ML-r²SCAN+rVV10 with HSE06 band edges gives P6/mmm LaCu2(10-11) on P63/mmc MoS2(0001) (remark: this method failed a lab check) an n-type SBH of 0.5 eV.
ML-r²SCAN+rVV10 with HSE06 band edges predicts that a L12 Ni3Si(100)/tetragonal ZnCN2(110) stack (remark: this method failed a lab check) has an n-type SBH of 2.6 eV.
ML-r²SCAN+rVV10 with HSE06 band edges predicts that a hexagonal MoC(11-20)/rhombohedral CdCl2(0001) stack (remark: this method failed a lab check) has an n-type SBH of 0.3 eV.
ML-r²SCAN+rVV10 with HSE06 band edges gives P42/mnm MoO2(001) on Fd-3m Ca2Nb2O7(110) (remark: this method failed a lab check) an n-type SBH of 0.7 eV.
ML-r²SCAN+rVV10 with HSE06 band edges gives a L12 VRh3(111)/trigonal ZrSe2(0001) stack (remark: this method failed a lab check) an n-type SBH of 0.1 eV.
ML-r²SCAN+rVV10 with HSE06 band edges predicts that Pm-3m FeNi3(100) on Pnma YAlO3(001) (remark: this method failed a lab check) has an n-type SBH of 3.3 eV.
ML-r²SCAN+rVV10 with HSE06 band edges predicts that a cubic ScAl3(100)/orthorhombic Zn2SnO4(010) [spinel (110)] stack (remark: this method failed a lab check) has an n-type SBH of -0.1 eV.
ML-r²SCAN+rVV10 with HSE06 band edges predicts that Fd-3m NdMg2(100) on Ia-3d Gd3Ga5O12(110) (remark: this method failed a lab check; 4f levels left out) has an n-type SBH of 0.8 eV.